Approximate values: calculated results with some random noise added.

Within the approximate HSE06 approximation, the metastable charge-state transition level (0/+) under the CBM for the Si_Hf-H_i associate in monoclinic HfO2 takes the value about 0.45 eV.
Applied to MgO(100) [Fm-3m] on top of CaMg2Sb2(10-11) [P-3m1], approximate r2SCAN+rVV10 with HSE06 band edges gives the E_v(MgO) - E_v(CaMg2Sb2) as about -2.53 eV.
Evaluating the Schottky barrier Φ_p for Zr5Si3 on Si(111), with Mg segregation (remark: this method failed its lab check) with approximate r2SCAN with HSE06 band edges gives 0.76 eV.
Within approximate r2SCAN+rVV10 with HSE06 band edges, the E_v(In2Se3-oct) - E_v(LaOBr) for LaOBr on In2Se3-oct (remark: this method failed a lab check: barrier for holes) comes to about 1.14 eV.
Approximate r2SCAN puts the ΔE_seg per defect for the Ir Σ7(123) GB with interstitial Si at site 1 at -1.19 eV.
Evaluating the segregation free energy at grain boundaries (ΔF_seg) for Rh dissolved in Ti at 800 K with approximate r2SCAN gives about -0.71 eV.
Here the change in the band offsets of In0.25Ga0.75As relative to GaAs for N substituting for As at the In0.25Ga0.75As/GaAs(001) heterointerface (impurity sheet density 1.56×10¹⁴ cm⁻²) is given by approximate HSE06 as about 0.03 eV.
The value we adopt for the approximate HSE06 pairing energy (> 0 is attractive) for neutral defects of the F_O-La_Zr associate in ordered Hf0.5Zr0.5O2 (Pc, alloy with ordered site occupancy) is about 5.3 eV.
Property: upper-bound migration barrier for 3D percolation; system: B hopping between interstitial positions in wurtzite AlN (triply positive); approximate r2SCAN value: 2.0 eV.
For the In_Sn-Zn_Sn associate in rutile SnO2 (remark: the host may rearrange around In_Sn–Zn_Sn(-1)), we find the approximate r2SCAN charge-state transition level (2−/−) referenced to the VBM to be 0.11 eV.
The entry for As on Te's site next to Cl on Te's site in zinc-blende CdTe (F-43m) records the approximate HSE06 pairing energy (> 0 is attractive) for Fermi energy at mid-gap as about 0.23 eV.
Method: approximate r2SCAN; property: interfacial segregation energy relative to bulk GaN; structure: interstitial F at the AlN/GaN(0001) interface (impurity sheet density 2.85×10¹⁴ cm⁻²); value: -0.43 eV.
Using approximate HSE06, we find that the metastable charge-state transition level (0/+) under the CBM for the C_O-Ti_Hf associate in monoclinic HfO2 (P21/c) is 2.33 eV.
Density functional theory with approximate HSE06 + spin-orbit coupling puts the ΔE_seg (bulk reference) for P for Ge in the film (site 6, with 5 Ti and 2 Si as neighbours) at a contact of amorphous Ti0.50(Si,Ge)0.50 on Si0.5Ge0.5, sample 6 at about -1.2 eV.
For N in place of Ge or Si at the interface of Ge on Si(001) (1.69×10¹⁴ per cm²) (remark: another sort of site lies lower), approximate r2SCAN gives the relative energy of the interface interstitial (main interface site as zero) as about -0.2 eV.
The predicted E_v(MgAl2Se4) - E_v(In2Se3-tet) for an In2Se3-tet/MgAl2Se4 heterobilayer (remark: this method failed a lab check: barrier for holes), using approximate r2SCAN+rVV10 with HSE06 band edges, is about 0.02 eV.
The short answer is that the approximate r2SCAN interfacial segregation energy relative to bulk GaAs for Cu as an interstitial at the interface of Al0.5Ga0.5As on GaAs(001) (1.56×10¹⁴ per cm²) is about -0.2 eV.
The approximate PBE0 functional places the pairing energy (> 0 is attractive) for La_Zr• + Si_Zr• → (La_Zr-Si_Zr)•• for La on Zr's site next to Si on Zr's site in monoclinic ZrO2 (P21/c) (remark: the host may rearrange around La_Zr–Si_Zr(+2); the host may rearrange around La_Zr(+1)) at 0.96 eV.
